crystal & space group & case & method & remark & result \\
\hline
ThIn$_3$OF$_7$ & P4/nmm, tetragonal & - & ML-r2SCAN & - & average electron effective mass 0.63 mₑ \\
Sc$_{15}$InMo$_{16}$N$_{48}$ & R3, rhombohedral & - & ML-r²SCANh & - & estimated band gap E$_g$ 2.16 eV \\
FeCu$_7$Se$_3$S$_{11}$ & Cc, monoclinic & migration of the Cu vacancy, ion charge: 1, path: the easiest & ML-HSE06 on a learned potential's paths & - & migration barrier 0.75 eV \\
Cu$_2$MgSiSe$_2$S$_2$ & Fmm2, orthorhombic & Mg-site Li (LiMg) & ML-HSE06 & further charges may be stable & (-/0) CTL above the VBM 0.10 eV \\
tetragonal Ca$_4$As$_2$O(001)/rhombohedral gallium oxide (01$\bar{1}$2) interface, lattice match 2 & - & - & ML-r²SCAN+rVV10 with HSE06 band edges & - & hole barrier from Ca$_4$As$_2$O into Ga$_2$O$_3$ 3.37 eV \\
YAgSn (001) surface & P4/nmm, tetragonal & - & ML-r2SCAN & - & work function Φ 3.51 eV \\
In0.25Ga0.75As0.3125Sb0.6875/In0.125Al0.875As0.4375Sb0.5625 on GaSb(110) & - & - & ML-HSE06+SOC & this method failed a lab check & hole barrier from In$_{0.25}$Ga$_{0.75}$As$_{0.3125}$Sb$_{0.6875}$ into In$_{0.125}$Al$_{0.875}$As$_{0.4375}$Sb$_{0.5625}$ 0.44 eV \\
Pd3Sn on CdZnTe2(001) & - & - & ML-r²SCAN with HSE06 band edges & this method failed a lab check & electron barrier height 0.71 eV \\
GaSb/GaAs0.1875Sb0.8125 on InP(001) & - & - & ML-HSE06+SOC & this method failed a lab check & hole barrier from GaSb into GaAs$_{0.1875}$Sb$_{0.8125}$ 0.15 eV \\
CaThN$_2$ & R$\bar{3}$m, rhombohedral & - & ML-r²SCAN+rVV10 & - & shear elastic modulus 72 GPa \\
Sr3WO5Cl2 & Cmcm & - & ML-r²SCANh & without LO-TO splitting & ω$_{max}$(Γ) 923 cm-1 \\
interface between scandium dodecaboride and InAlAs$_2$(110) & - & - & ML-r²SCAN with HSE06 band edges & this method failed a lab check & electron barrier height 0.31 eV \\
La2Si2O7 & P21/c & F on O's site & ML-HSE06 & further charges may be stable & (-/0) CTL above the VBM 5.38 eV \\
Ba$_2$Sr$_5$Al$_2$Sb$_8$ & Pnma, orthorhombic & - & ML-r²SCAN+rVV10 & - & shear elastic modulus 23.9 GPa \\
copper(001) in contact with rock salt-structured magnesium oxide (001) & - & - & ML-r²SCAN+rVV10 & this method failed a lab check & work of interfacial separation per unit area 0.79 J/m2 \\
junction between Mg$_{0.25}$Cd$_{0.75}$Se and Ga$_{0.25}$In$_{0.75}$As on a (001) InAs substrate & - & - & ML-HSE06+SOC & this method failed a lab check & hole barrier from Cd$_{0.75}$Mg$_{0.25}$Se into In$_{0.75}$Ga$_{0.25}$As -1.04 eV \\
La$_3$SbBi$_2$ & Immm, orthorhombic & - & ML-HSE06 & - & estimated band gap E$_g$ 0.00 eV \\
Ac5Tb3Zr2Se12S4 & P-4 & - & ML-HSE06 & - & high-frequency dielectric constant 7.45 \\
non-crystalline Se$_{55}$Te$_{37}$Ge$_8$ & - & - & ML-r²SCAN+rVV10 & a learned potential made the glass & Young's modulus (Y) 15.9 GPa \\
Ca3Au on Ge(110) & - & - & ML-r²SCAN with HSE06 band edges & this method failed a lab check & electron barrier height 0.57 eV \\
Mg$_3$Fe/zirconia stack, with 4.5 interfacial O atoms per nm² & - & - & ML-r2SCAN & a learned potential made the glass; this method failed a lab check & effective gate work function φ$_m$,eff 3.51 eV \\
EuCr3(CO3)4 & R32 & - & ML-r²SCAN+U & - & average electron effective mass 3.2 mₑ \\
interface between Pt$_2$Sn$_3$ and silicon(110), with interfacial As & - & - & ML-r²SCAN with HSE06 band edges & this method failed a lab check & electron barrier height 0.50 eV \\
Na$_{11}$Bi$_5$O$_{11}$ & Cm, monoclinic & - & ML-r2SCAN & - & optical dielectric constant calculated with r2SCAN 5.47 \\